rhombohedral LiNbO3 (11-20) with an orthorhombic RuP2 (101) overlayer; ML-r²SCAN+rVV10 (remark: this method failed a lab check); separation work 1.47 J m-2
cubic AlP (110) with a tetragonal FePt (001) overlayer; ML-r²SCAN+rVV10 (remark: this method failed a lab check); separation work 2.63 J m-2
cubic CsCl (110) with an anti-ThCr2Si2-type Gd2BiO2 (001) overlayer; ML-r²SCAN+rVV10 (remark: this method failed a lab check); separation work 0.50 J m-2
tetragonal TiSb2 (112) with a hexagonal WSe2 (0001) overlayer, lattice match 3; ML-r²SCAN+rVV10 (remark: this method failed a lab check); separation work 0.35 J m-2
Pnma SrSnO3(001) on Cmce BaSiN2(010); ML-r²SCAN+rVV10 (remark: this method failed a lab check); separation work 0.68 J m-2
tetragonal Sr3SiO5 (101) with a C15 NdMg2 (111) overlayer; ML-r²SCAN+rVV10 (remark: this method failed a lab check); separation work 1.46 J m-2
cubic C (100) with a tetragonal Ga2AsP (112) [zincblende (110)] overlayer; ML-r²SCAN+rVV10 (remark: this method failed a lab check); separation work 2.93 J m-2
tetragonal InBi (102) with a fcc Au (100) overlayer; ML-r²SCAN+rVV10 (remark: this method failed a lab check); separation work 1.58 J m-2
P63/mmc WB2(0001) on P-3m1 CaMg2N2(0001); ML-r²SCAN+rVV10 (remark: this method failed a lab check); separation work 1.71 J m-2
cubic ZnS (110) with a hexagonal WC (10-10) overlayer; ML-r²SCAN+rVV10 (remark: this method failed a lab check); separation work 0.91 J m-2
trigonal SiO2 (10-11) with a trigonal GaAsO4 (01-12) overlayer, lattice match 2; ML-r²SCAN+rVV10 (remark: this method failed a lab check); separation work 2.90 J m-2
α-SrBr2 (001) with a cubic LaMg2 (110) overlayer; ML-r²SCAN+rVV10 (remark: this method failed a lab check); separation work 0.62 J m-2
orthorhombic Cu2SnTe3 (010) with a tetragonal BaSrTi2O6 (110) [perovskite (100)] overlayer; ML-r²SCAN+rVV10 (remark: this method failed a lab check); separation work 0.43 J m-2
SiO2 (100) [P4_12_12] with a rhombohedral AgScO2 (01-12) overlayer; ML-r²SCAN+rVV10 (remark: this method failed a lab check); separation work 2.27 J m-2
cubic CaSe (100) with a cubic Mg2Ge (110) overlayer; ML-r²SCAN+rVV10 (remark: this method failed a lab check); separation work 0.62 J m-2
HfO2 (010) [Pbca] with a monoclinic Pd5B2 (100) overlayer; ML-r²SCAN+rVV10 (remark: this method failed a lab check); separation work 1.76 J m-2
pyroxene-type BiGaO3 (100) with a fcc Cu (110) overlayer, lattice match 3; ML-r²SCAN+rVV10 (remark: this method failed a lab check); separation work 1.37 J m-2
orthorhombic Bi2TeO6 (010) with a TiSi2 (010) [Cmcm] overlayer; ML-r²SCAN+rVV10 (remark: this method failed a lab check); separation work 3.60 J m-2
orthorhombic La3TaO7 (001) with a rhombohedral HgIn (11-20) overlayer, lattice match 2; ML-r²SCAN+rVV10 (remark: this method failed a lab check); separation work 0.83 J m-2
C2/c ZrMo2O8(20-1) on Fd-3m La2Zr2O7(110); ML-r²SCAN+rVV10 (remark: this method failed a lab check); separation work 1.05 J m-2
Pm-3m ZrRh3(100) on Immm K2PtS2(011); ML-r²SCAN+rVV10 (remark: this method failed a lab check); separation work 1.37 J m-2
tetragonal Ba4Sb2O (101) with an orthorhombic AuSn4 (010) overlayer; ML-r²SCAN+rVV10 (remark: this method failed a lab check); separation work 0.93 J m-2
CaFe2O4-type SrY2O4 (001) with a M-LiTa3O8 (110) overlayer, lattice match 2; ML-r²SCAN+rVV10 (remark: this method failed a lab check); separation work 1.50 J m-2
monoclinic Y2S3 (10-1) with a half-Heusler NbFeSb (110) overlayer; ML-r²SCAN+rVV10 (remark: this method failed a lab check); separation work 1.29 J m-2
rhombohedral LaCuO2 (01-12) with a L10 NbIr (110) overlayer; ML-r²SCAN+rVV10 (remark: this method failed a lab check); separation work 2.17 J m-2
CaCu5-type YCo5 (11-21) with a rutile IrO2 (100) overlayer; ML-r²SCAN+rVV10 (remark: this method failed a lab check); separation work 4.33 J m-2
cubic BAs (110) with a trigonal La2O3 (0001) overlayer; ML-r²SCAN+rVV10 (remark: this method failed a lab check); separation work 1.02 J m-2
I41md NbP(001) on Ia-3 La2O3(110); ML-r²SCAN+rVV10 (remark: this method failed a lab check); separation work 1.72 J m-2
SnSe (010) [Cmcm] with a marcasite-type CuSe2 (010) overlayer; ML-r²SCAN+rVV10 (remark: this method failed a lab check); separation work 0.44 J m-2
trigonal InSiTe3 (0001) with a tetragonal HfH2 (101) overlayer; ML-r²SCAN+rVV10 (remark: this method failed a lab check); separation work 0.96 J m-2
tetragonal Nb5Te4 (110) with a cubic RuAl (110) overlayer, lattice match 4; ML-r²SCAN+rVV10 (remark: this method failed a lab check); separation work 1.99 J m-2
hexagonal TaB2 (10-11) with a CsCl-type PrCd (100) overlayer; ML-r²SCAN+rVV10 (remark: this method failed a lab check); separation work 2.70 J m-2